| formula | symmetry | method | m_h [m0] |
|---|---|---|---|
| Ca5Ge4P6 | P31 | ML-r²SCAN | 0.90 |